Estimated by a model fitted to DFT

With estimated HSE06, we obtain for a Zn_{Al}-Br_{O} pair in alpha-aluminum(III) oxide (remark: shallow levels aren't counted) a triple donor level (2+/3+) above Ev of 0.03 eV.
Calculations on a Si_{i}-Ta_{Si} pair in elemental silicon with surrogate HSE06 (remark: shallow levels aren't counted) yield a double donor level (+/2+) above Ev of 0.31 eV.
With ML-HSE06, we obtain for N on O's site next to a vacancy of Hf in monoclinic HfO2 (space group P21/c) (remark: shallow levels aren't counted) a transition level (2−/+) above Ev of 2.68 eV.
With ML-estimated HSE06, we obtain for a Na_{i}-F_{N} pair in gallium mononitride (remark: shallow levels aren't counted) a transition level (+/3+) above Ev of 1.96 eV.
With surrogate HSE06, we obtain for C on O's site next to F on O's site in hexagonal La2O3 (space group P-3m1) (remark: shallow levels aren't counted) a transition level (+/3+) above Ev of 2.86 eV.
With ML-predicted HSE06, we obtain for a S_{N}-Hf_{Si} pair in beta-trisilicon tetranitride (space group P63/m, no. 176) (remark: shallow levels aren't counted) a triple acceptor level (3−/2−) above Ev of 5.37 eV.
With ML-estimated HSE06, we obtain for a Ti_{Al}-As_{N} pair in aluminium nitride (remark: shallow levels aren't counted) a transition level (3+/4+) above Ev of 0.03 eV.
Calculations on a Co_{i}-Ge_{Si} pair in 4H-carborundum with estimated HSE06 (remark: shallow levels aren't counted) yield an acceptor level (−/0) above Ev of 3.04 eV.